Surrogate-model predictions

| crystal | space group | case | method | result |
|---|---|---|---|---|
| bixbyite In2O3 | Ia-3 | S on the O sublattice with Mg on the In sublattice as its nearest neighbour | estimated HSE06 | binding energy for all-neutral constituents 1.2 eV |
| diamond (C) | - | F at an interstitial site next to Y at a site normally held by C | surrogate HSE06 | defect-pair binding energy for Y_C(-1) + F_i(-1) → Y_C–F_i(-2) -0.04 eV |
| wurtzite AlN | - | Te atom occupying a N site paired with a vacant N site | surrogate HSE06 | energy lowering upon pairing, Te_N(+1) + v_N(0) → Te_N–v_N(+1) 1.22 eV |
| α-quartz SiO2 | - | C_Si substitution next to interstitial iron | ML-HSE06 | energy gain upon C_Si(0) + Fe_i(-1) → C_Si–Fe_i(-1) 1.97 eV |